Machine-learning estimates, not calculations

{"formula": "film of PdGa(100) on Zr9S2(001)", "xc": "ML-predicted r2SCAN+rVV10", "work of separation (WoS) [J m⁻²]": 3.23}
{"formula": "film of NiSb(10-11) on ThP(100)", "xc": "ML-predicted r2SCAN+rVV10", "work of separation (WoS) [J m⁻²]": 2.19}
{"formula": "film of monoclinic Al2O3(100) on PtP2(100)", "xc": "ML-predicted r2SCAN+rVV10", "work of separation (WoS) [J m⁻²]": 0.4}
{"formula": "film of KDyS2(0001) on CdCN2(01-12)", "xc": "ML-predicted r2SCAN+rVV10", "work of separation (WoS) [J m⁻²]": 0.26}
{"formula": "film of CoAl(110) on IrO2(100)", "xc": "ML-predicted r2SCAN+rVV10", "work of separation (WoS) [J m⁻²]": 3.55}
{"formula": "film of Pt2Ge3(201) on YN(100)", "xc": "ML-predicted r2SCAN+rVV10", "remark": "this method failed a lab check: work of separation", "work of separation (WoS) [J m⁻²]": 1.64}
{"formula": "R-3m Ti8C5(0001) on P63mc AlN(0001)A", "xc": "ML-predicted r2SCAN+rVV10", "remark": "this method failed a lab check: work of separation", "work of separation (WoS) [J m⁻²]": 4.49}
{"formula": "film of TiW(110) [bcc (110)] on Bi2O2S(110)", "xc": "ML-predicted r2SCAN+rVV10", "remark": "this method failed a lab check: work of separation", "work of separation (WoS) [J m⁻²]": 3.02}